## C12H10S2MoNaO5 in P-1, no. 2
ML-r2SCAN+rVV10 shifted to the HSE06 gap results
direct absorption at 589 nm: 0.1 per μm